amorphous Ti66Zr18Zn16 oxide / ML-r2SCAN with HSE06's shift (remark: a learned potential made the glass; this method failed a lab check) / predicted Tauc band gap 4.11 eV